According to ML-r2SCAN+U, Fr$_3$CsPo$_4$F$_{12}$ in #1 has a bulk modulus B of 17.5 GPa.